Surrogate-model predictions

estimated r2SCAN+rVV10 predicts that Zr3Si(110)/YPt2(110) has a work of separation of 4.18 J/m².
estimated r2SCAN+rVV10 predicts that Ge(111)/Y2Si2O7(010) has a work of separation of 0.69 J/m².
estimated r2SCAN+rVV10 predicts that Fd-3m CoAl2O4(100) on Fm-3m NaBr(100) has a work of separation of 0.86 J/m².
estimated r2SCAN+rVV10 predicts that Th(100)/TlBiS2(01-12) (remark: this method failed a lab check: work of separation) has a work of separation of 2.42 J/m².
estimated r2SCAN+rVV10 predicts that Co2AlSi2(01-11)/SrWO4(101) (remark: this method failed a lab check: work of separation) has a work of separation of 0.7 J/m².
estimated r2SCAN+rVV10 predicts that Fm-3m NdTe(100) on Cmce Ba2PdF6(100) (remark: this method failed a lab check: work of separation) has a work of separation of 1.51 J/m².
estimated r2SCAN+rVV10 predicts that ZrSe2(0001)/Ba5Ta4O15(0001) has a work of separation of 0.36 J/m².
estimated r2SCAN+rVV10 predicts that Fm-3m Pt(111) on I4/mmm Na4OI2(001) (remark: this method failed a lab check: work of separation) has a work of separation of 0.7 J/m².
estimated r2SCAN+rVV10 predicts that Ta(110)/Bi2O2Te(103) (remark: this method failed a lab check: work of separation) has a work of separation of 3.1 J/m².
estimated r2SCAN+rVV10 predicts that P6222 TaGe2(0001) on P63/mmc Zr3Al3C5(0001) has a work of separation of 2.65 J/m².
estimated r2SCAN+rVV10 gives PaAs2(001)/NiAl(110) a work of separation of 1.8 J/m².
estimated r2SCAN+rVV10 gives PaAs2(001)/Cu2ZnGeSe4(001) (remark: this method failed a lab check: work of separation) a work of separation of 1.18 J/m².